According to ML-r2SCAN with HSE06's shift, amorphous P27Sb21S52 (remark: a learned potential made the glass; this method failed a lab check) has an estimated Tauc band gap of 1.70 eV.
At the ML-r2SCAN+rVV10 level, a trigonal Ag2HgSe4Sn(0001) slab in P31m shows an electron work function of 5.14 eV.
According to ML-r²SCAN, tetragonal Ce4LaPdSb2 in P4/mmm has a shear modulus of 26.3 GPa.
At the ML-r2SCAN+rVV10 level, amorphous Sn36Ga30Ti27Si7 oxide (remark: a learned potential made the glass) shows a mass density ρm of 5.23 g/cm³.
At the ML-r2SCAN+rVV10 level, P-43m Cu3TaSe4(110) on Fm-3m CaS(100) (remark: this method failed a lab check) shows a work per unit area to separate the interface into two free surfaces of 0.65 J m⁻².
At the ML-r2SCAN+rVV10 level, monoclinic BiIn3Se6 in P2_1/m (remark: without LO-TO splitting) shows a maximum zone-center phonon frequency (no LO-TO splitting) of 218 cm-1.
At the ML-r2SCAN+rVV10 level, tetragonal La2Te3 in P4_2/nmc shows a B0 of 51.1 GPa.
At the ML-r²SCAN level, an orthorhombic Au13PdSm2Sn4Zn6(150) slab in Cmmm shows an electron work function of 4.33 eV.
At the ML-HSE06+SOC level, the Al0.3125Ga0.6875As0.8125P0.1875/In0.125Al0.1875Ga0.6875Sb heterojunction, (001) orientation, at the in-plane lattice constant of InAs (remark: this method failed a lab check) shows a barrier height for holes going from Al0.3125Ga0.6875As0.8125P0.1875 to In0.125Al0.1875Ga0.6875Sb of -0.45 eV.
At the ML-r2SCAN+rVV10 level, triclinic KLi5Sb8 in P-1 shows a CBM effective mass of 0.39 m_0.
According to ML-HSE06, tetragonal Ag8K7NaS8 in I4/mmm has an estimated energy gap of 2.15 eV.
At the ML-r²SCAN level, S in Pt at 450 K shows a Gibbs free energy of grain boundary segregation of -1.27 eV.